Predictions of a model fitted to DFT for known or invented materials (not first-principles results)

According to ML-DFT-r2SCAN, Ba1 Cu2 Ga5 (Immm, #71) has an opaque-surface solar absorptance α_sol of 32.1 %.
At the ML-DFT-r2SCAN level, Ir1 Mg49 Rh1 Sn3 (C2/c, #15) shows an opaque-surface solar absorptance α_sol of 18.2 %.
According to ML-DFT-r2SCAN, Fe4 La3 Mo2 (P-1, #2) has an opaque-surface solar absorptance α_sol of 38.6 %.
According to ML-DFT-r2SCAN, Y10Al5As3Pd6 (Pm) has an opaque-surface solar absorptance α_sol of 49.3 %.
At the ML-r2SCAN+rVV10 level, Ag1 Si2 Te4 (P-42m, #111) shows an opaque-surface solar absorptance α_sol of 68.2 %.
According to ML-DFT-r2SCAN, Cs5 Zn4 (C2/m, #12) has an opaque-surface solar absorptance α_sol of 54.0 %.
At the ML-DFT-r2SCAN level, La2Co2Sn (Cmmm) shows an opaque-surface solar absorptance α_sol of 44.1 %.
According to ML-r2SCAN+rVV10, Ni7 Ta3 Te2 (P-4m2, #115) has an opaque-surface solar absorptance α_sol of 46.7 %.
At the ML-DFT-r2SCAN level, Au2 Pd1 Pt3 Si3 Zn3 (F-43m, #216) shows an opaque-surface solar absorptance α_sol of 31.7 %.
At the ML-DFT-r2SCAN level, B1 S1 Sc2 (R-3m, #166) shows an opaque-surface solar absorptance α_sol of 57.1 %.
At the ML-DFT-r2SCAN level, Pd4 Sc1 Y4 (I4/mmm, #139) shows an opaque-surface solar absorptance α_sol of 41.4 %.
According to ML-DFT-r2SCAN, In3 Ir2 Ni3 Pt1 (P-62m, #189) has an opaque-surface solar absorptance α_sol of 38.7 %.
According to ML-DFT-r2SCAN, Hf5 Te1 (C2/m, #12) has an opaque-surface solar absorptance α_sol of 44.3 %.
According to ML-DFT-r2SCAN, Au2 Er1 Tm1 (Cm, #8) has an opaque-surface solar absorptance α_sol of 38.5 %.
According to ML-DFT-r2SCAN, In1 La1 Zr1 (P4/nmm, #129) has an opaque-surface solar absorptance α_sol of 43.3 %.
At the ML-DFT-r2SCAN level, Ag18 Ga3 Mg25 Pd12 Si2 (P1, #1) shows an opaque-surface solar absorptance α_sol of 24.5 %.
At the ML-DFT-r2SCAN level, Ga3 Pd1 Sr2 Zn4 (P-4m2, #115) shows an opaque-surface solar absorptance α_sol of 34.2 %.
At the ML-DFT-r2SCAN level, Au2 La3 Pd2 (C2/m, #12) shows an opaque-surface solar absorptance α_sol of 43.9 %.
According to ML-DFT-r2SCAN, Au9 Ga2 Nb1 (P4/mmm, #123) has an opaque-surface solar absorptance α_sol of 33.1 %.
According to ML-DFT-r2SCAN, La1 Mg8 Zn4 (I4/mmm, #139) has an opaque-surface solar absorptance α_sol of 25.2 %.
At the ML-DFT-r2SCAN level, Ba2 In3 Pd4 Zn1 (Fddd, #70) shows an opaque-surface solar absorptance α_sol of 35.1 %.
According to ML-DFT-r2SCAN, Pt1 Zr8 (I4/mmm, #139) has an opaque-surface solar absorptance α_sol of 34.0 %.
At the ML-DFT-r2SCAN level, Hf2 Pd3 (Cmcm, #63) shows an opaque-surface solar absorptance α_sol of 49.7 %.
According to ML-DFT-r2SCAN, Ge5 Rh1 W2 (P-1, #2) has an opaque-surface solar absorptance α_sol of 49.2 %.
At the ML-DFT-r2SCAN level, Pd1 Pt5 Zn6 (P2/m, #10) shows an opaque-surface solar absorptance α_sol of 33.5 %.
According to ML-DFT-r2SCAN, In1 Ir2 Sn1 (P4/mmm, #123) has an opaque-surface solar absorptance α_sol of 42.0 %.
At the ML-DFT-r2SCAN level, Nb6 Ni1 Ru2 (C2/m, #12) shows an opaque-surface solar absorptance α_sol of 32.9 %.
According to ML-DFT-r2SCAN, C1 O3 Te4 Y8 (I4/mmm, #139) has an opaque-surface solar absorptance α_sol of 60.6 %.
At the ML-DFT-r2SCAN level, Al4 Ca2 Cu1 In8 Sb2 (I-42m, #121) shows an opaque-surface solar absorptance α_sol of 28.8 %.
According to ML-DFT-r2SCAN, Ca2 Cr1 Cu24 Fe1 Ti6 (Imm2, #44) has an opaque-surface solar absorptance α_sol of 38.4 %.
According to ML-DFT-r2SCAN, YZrCoCu (F-43m) has an opaque-surface solar absorptance α_sol of 44.8 %.
At the ML-r2SCAN+rVV10 level, Y6Bi3SbIn2 (P-42m) shows an opaque-surface solar absorptance α_sol of 55.5 %.